Neural-network predictions for known or invented materials (not simulated directly)

Crystal, Theory, Remark, Formation energy [eV per atom]
"amorphous zirconium phosphorus oxynitride (P/(Zr+P) = 0.11, N/(N+O) = 0.17)", ML-r2SCAN+rVV10, a learned potential made the glass, -3.18
non-crystalline (Sc2O3)0.527(SiO2)0.473, ML-r2SCAN+rVV10, a learned potential made the glass, -3.52
"amorphous aluminum barium oxynitride (Ba/(Al+Ba) = 0.36, N/(N+O) = 0.5)", ML-r2SCAN+rVV10, a learned potential made the glass, -2.16
amorphous In93Ta7 oxide, ML-r2SCAN+rVV10, a learned potential made the glass, -1.90